Learned estimates of DFT results

With ML-r²SCAN shifted to the HSE06 gap, we obtain for Ag2Hf3OF12 (Pm) a refractive index at 589 nm of 1.63.